Q: What does ML-r²SCAN and r²SCAN+rVV10 give for CaNpVO6 (P21/c)?
A: The ionic permittivity is 8.6.

Task: estimate the ML-r²SCAN+U and HSE06 result for InMo₃(BO₃)₄ (#155).
Answer: ionic permittivity 5.7

Q: What does ML-r²SCAN+U and HSE06 give for Ni₇Fe₂₂O₄₀ (#34)?
A: The ionic permittivity is 9.9.

Task: estimate the ML-r²SCAN+U and HSE06 result for CuHg(SeO3)2 (P21/c).
Answer: ionic permittivity 5.5

Task: estimate the ML-DFT (r2SCAN) result for Dy(SeO₃)Cl (#62).
Answer: ionic permittivity 5.1

Task: estimate the ML-DFT (r2SCAN) result for K3SmSi2O7 (P63/mcm).
Answer: ionic permittivity 6.1

Q: What does ML-r²SCAN and r²SCAN+rVV10 give for Sr₂ZnSbAs (#36)?
A: The ionic permittivity is 6.8.

Task: estimate the ML-DFT (r2SCAN) result for KAg₃O₂ (#72).
Answer: ionic permittivity 2.77

Q: What does ML-r²SCAN and r²SCAN+rVV10 give for AgGaSSe (#24)?
A: The ionic permittivity is 2.89.

Task: estimate the ML-r²SCAN+U and HSE06 result for Y2Mn2PoO9 (Pnma).
Answer: ionic permittivity 15.1

Task: estimate the ML-r²SCAN and r²SCAN+rVV10 result for GaIn₄Sb₅ (#44).
Answer: ionic permittivity 1.97

Q: What does ML-r²SCAN+U and HSE06 give for HgTi2VO6 (C2/c)?
A: The ionic permittivity is 9.5.

Q: What does ML-DFT (r2SCAN) give for YOF (#14)?
A: The ionic permittivity is 7.5.

Q: What does ML-r²SCAN and r²SCAN+rVV10 give for Ba₂Bi₂O₂Te₃ (#12)?
A: The ionic permittivity is 28.7.

Q: What does ML-r²SCAN and HSE06 give for CsWO3F (P-1)?
A: The ionic permittivity is 4.6.

Q: What does ML-DFT (r2SCAN) give for Sb₂PN₃ (#1)?
A: The ionic permittivity is 8.6.

Task: estimate the ML-r²SCAN+U and HSE06 result for Pr₂MgTiO₆ (#14).
Answer: ionic permittivity 20.0

Task: estimate the ML-r²SCAN+U+rVV10 and HSE06 result for K₃ZnBr₅ (#140).
Answer: ionic permittivity 3.72

Q: What does ML-DFT (r2SCAN) give for Ba₂CuGe₂O₇ (#2)?
A: The ionic permittivity is 6.1.

Q: What does ML-r²SCAN and r²SCAN+rVV10 give for Ag3PSe4 (P3m1)?
A: The ionic permittivity is 2.69.

Task: estimate the ML-DFT (r2SCAN) result for Na₂Se₂O₇ (#74).
Answer: ionic permittivity 4.7

Task: estimate the ML-DFT (r2SCAN) result for K₂Li₂Sc₂Si₃Se₆S₄ (#63).
Answer: ionic permittivity 4.9

Task: estimate the ML-r²SCAN and r²SCAN+rVV10 result for SrSnS₂ (#14).
Answer: ionic permittivity 9.1

Task: estimate the ML-DFT (r2SCAN) result for ScInO₂F₂ (#8).
Answer: ionic permittivity 8.7